Estimates, from a fitted model

ML-estimated thermal expansion coefficient [10⁻⁶/K]
Al4C4Ge, 7.4
Li(NH3)2NH2, 27
Ba2CaO3, 15
dysprosium arsenide (DyAs13), 12
gadolinium gallium cadmium oxide (Gd2Ga8CdO16) (P21/c), 6.8
Ba3P2, 16
In4O8Si, 7.4